Machine-learning estimates, not calculations

Task: estimate the estimated r2SCAN+rVV10 result for HgCdTe$_{2}$(100) [zincblende (110)]/Ga$_{2}$AsP(112) [zincblende (110)].
Answer: interfacial work of separation 0.54 J m⁻²

Q: What does estimated r2SCAN+rVV10 give for DyH$_{2}$(110)/ThS$_{2}$(100) (remark: this method failed a lab check: work of separation)?
A: The interfacial work of separation is 1.19 J m⁻².

Task: estimate the estimated r2SCAN+rVV10 result for NaLuS$_{2}$(10$\bar{1}$4)/AlAs(100).
Answer: interfacial work of separation 1.04 J m⁻²

Task: estimate the estimated r2SCAN+rVV10 result for TiCoSb(100)/Ba$_{3}$TiS$_{5}$(001).
Answer: interfacial work of separation 1.2 J m⁻²

Task: estimate the estimated r2SCAN+rVV10 result for Cu$_{2}$CdSnS$_{4}$(001)/perovskite CaSnO$_{3}$(010).
Answer: interfacial work of separation 0.85 J m⁻²

Q: What does estimated r2SCAN+rVV10 give for NbSb$_{2}$(20$\bar{1}$)/RbTmS$_{2}$(10$\bar{1}$4) (remark: this method failed a lab check: work of separation)?
A: The interfacial work of separation is 0.56 J m⁻².

Task: estimate the estimated r2SCAN+rVV10 result for Ir(110)/Nb$_{2}$GaC(0001).
Answer: interfacial work of separation 6.49 J m⁻²

Q: What does estimated r2SCAN+rVV10 give for hexagonal Co(10$\bar{1}$0)/BaSnO$_{3}$(100) (remark: this method failed a lab check: work of separation)?
A: The interfacial work of separation is 2.07 J m⁻².

Task: estimate the estimated r2SCAN+rVV10 result for HfMo$_{2}$(111)/RbF(100) (remark: this method failed a lab check: work of separation).
Answer: interfacial work of separation 1.13 J m⁻²

Q: What does estimated r2SCAN+rVV10 give for I4/m Ti5Se4(110) on Fm-3m ThSe(100)?
A: The interfacial work of separation is 0.9 J m⁻².

Task: estimate the estimated r2SCAN+rVV10 result for MoSi$_{2}$(110)/NbPd$_{3}$(001).
Answer: interfacial work of separation 4.48 J m⁻²

Task: estimate the estimated r2SCAN+rVV10 result for P-31c Ti3O(10-10) on R-3c Al2O3(01-12) (remark: this method failed a lab check: work of separation).
Answer: interfacial work of separation 2.71 J m⁻²

Q: What does estimated r2SCAN+rVV10 give for Ibam Ba2ZnSb2(110) on P42/mnm TiO2(110)?
A: The interfacial work of separation is 0.78 J m⁻².

Q: What does estimated r2SCAN+rVV10 give for LaGa$_{2}$(0001)/TlSbTe$_{2}$(0001) (remark: this method failed a lab check: work of separation)?
A: The interfacial work of separation is 1.82 J m⁻².

Q: What does estimated r2SCAN+rVV10 give for Mo$_{3}$B$_{2}$(100)/MgF$_{2}$(100) (remark: this method failed a lab check: work of separation)?
A: The interfacial work of separation is 0.64 J m⁻².

Q: What does estimated r2SCAN+rVV10 give for NiAl(110) on AlF3(01−12) (rhombohedral trifluoride structure) (remark: this method failed a lab check: a work of adhesion's change between two substrates)?
A: The interfacial work of separation is 0.39 J m⁻².

Q: What does estimated r2SCAN+rVV10 give for Ir(111) on Nb2C(01−11) (anti-CdI2 structure) (remark: this method has passed no lab check, and failed one on pairs that react)?
A: The interfacial work of separation is 4.9 J m⁻².

Task: estimate the estimated r2SCAN+rVV10 result for the Cu$_{3}$Au(111)/rutile-structured GeO$_{2}$(100) interface (remark: this method failed a lab check: a work of adhesion's change between two substrates).
Answer: interfacial work of separation 0.7 J m⁻²

Task: estimate the estimated r2SCAN+rVV10 result for the Tl(0001)/Mo-terminated Mo$_{3}$Si(110) interface (remark: this method has passed no lab check, and failed one on pairs that react).
Answer: interfacial work of separation 2.23 J m⁻²

Q: What does estimated r2SCAN+rVV10 give for Tm(0001)/ThOSe(001) (remark: this method failed a lab check: work of separation)?
A: The interfacial work of separation is 1.78 J m⁻².

Q: What does estimated r2SCAN+rVV10 give for ErMg(100)/Sr$_{3}$BiN(100) (remark: this method failed a lab check: work of separation)?
A: The interfacial work of separation is 1.33 J m⁻².

Task: estimate the estimated r2SCAN+rVV10 result for Fm-3m Al(111) on Pm-3m YZn(110).
Answer: interfacial work of separation 2.26 J m⁻²

Q: What does estimated r2SCAN+rVV10 give for rhombohedral Al$_{2}$O$_{3}$(0001)/CaHI(001)?
A: The interfacial work of separation is 0.32 J m⁻².

Q: What does estimated r2SCAN+rVV10 give for cubic CdSe(111)A/MnO$_{2}$(100)?
A: The interfacial work of separation is 0.75 J m⁻².

Q: What does estimated r2SCAN+rVV10 give for ScPt(110)/Y$_{2}$C$_{3}$(110)?
A: The interfacial work of separation is 1.97 J m⁻².

Task: estimate the estimated r2SCAN+rVV10 result for Ti(0001)/W$_{2}$C(010).
Answer: interfacial work of separation 5.69 J m⁻²

Task: estimate the estimated r2SCAN+rVV10 result for Nb$_{3}$Si(110)/ThRh$_{3}$(111).
Answer: interfacial work of separation 4.47 J m⁻²

Q: What does estimated r2SCAN+rVV10 give for V$_{2}$C(010)/Li(100)?
A: The interfacial work of separation is 2.33 J m⁻².

Task: estimate the estimated r2SCAN+rVV10 result for MgAg(111)/MgAu(111).
Answer: interfacial work of separation 2.7 J m⁻²

Task: estimate the estimated r2SCAN+rVV10 result for Cr$_{5}$B$_{3}$(001)/ScPd$_{3}$(100).
Answer: interfacial work of separation 4.58 J m⁻²

Task: estimate the estimated r2SCAN+rVV10 result for the CoAl(110)/KCl(001) interface (remark: this method failed a lab check: a work of adhesion's change between two substrates).
Answer: interfacial work of separation 0.35 J m⁻²

Q: What does estimated r2SCAN+rVV10 give for the Rh(111)/YSi(010) interface (remark: this method has passed no lab check, and failed one on pairs that react)?
A: The interfacial work of separation is 3.48 J m⁻².